Machine-learning estimates, not calculations

- film of Sr₂SnS₄(100) [Ama2] on Sr₂GeSe₄(010) [Ama2]: surrogate r2SCAN+rVV10 work of separation W_sep 1.1 J/m2
- P42/mnm MoO2(100) on Pbca HfO2(010): surrogate r2SCAN+rVV10 (remark: this method failed a lab check: work of separation) work of separation W_sep 3.18 J/m2
- film of NbC(100) [Fm3̄m] on Tl(0001) [P6₃/mmc]: surrogate r2SCAN+rVV10 work of separation W_sep 0.95 J/m2
- film of Sn(101) [I4₁/amd] on ZnO(0001)B [P6₃mc]: surrogate r2SCAN+rVV10 (remark: this method failed a lab check: work of separation) work of separation W_sep 1.56 J/m2